Surrogate-model predictions

With ML-r2SCAN+rVV10, we obtain for Fm-3m Pt(111) on Pn-3m SiC2N4(110) (remark: this method failed a lab check: work of separation) an ideal work of separation of 0.4 J m-2. Calculations on I4/mcm Nb5Si3(101) on Fd-3m YPt2(110) with ML-r2SCAN+rVV10 yield an ideal work of separation of 3.58 J m-2. Calculations on the β-Zr2N2S (0001)/wurtzite-stannite Cu2MgSiSe4 (110) interface with ML-r2SCAN+rVV10 yield an ideal work of separation of 0.56 J m-2. With ML-r2SCAN+rVV10, we obtain for the cubic LaB6 (111)/cuprite Cu2O (111) interface (remark: this method failed a lab check: work of separation) an ideal work of separation of 1.98 J m-2. With ML-r2SCAN+rVV10, we obtain for Cu (001) deposited on WB (112) (remark: this method has passed no lab check, and failed one on pairs that react) an ideal work of separation of 3.65 J m-2. With ML-r2SCAN+rVV10, we obtain for Im-3m Ta(110) on Fd-3m SrPd2(111) an ideal work of separation of 2.62 J m-2. With ML-r2SCAN+rVV10, we obtain for the post-perovskite CaPtO3 (110)/cubic PbS (110) interface an ideal work of separation of 1.18 J m-2. With ML-r2SCAN+rVV10, we obtain for the CsCl-type YbIn (110)/hexagonal Ti (10-10) interface an ideal work of separation of 2.85 J m-2. Calculations on I-42d AgInS2(110) on Pm-3m BaSnO3(110) with ML-r2SCAN+rVV10 yield an ideal work of separation of 1.44 J m-2. With ML-r2SCAN+rVV10, we obtain for the tetragonal BaSrTi2O6 (110) [perovskite (100)]/cubic Cu3TaS4 (100) interface an ideal work of separation of 1.07 J m-2. Calculations on the fcc Au (111)/cubic CsF (100) interface with ML-r2SCAN+rVV10 (remark: this method failed a lab check: work of separation) yield an ideal work of separation of 0.35 J m-2. Calculations on the fcc Cu (110)/tetragonal InGaP2 (100) [zincblende (110)] interface with ML-r2SCAN+rVV10 (remark: this method failed a lab check: work of separation) yield an ideal work of separation of 1.79 J m-2.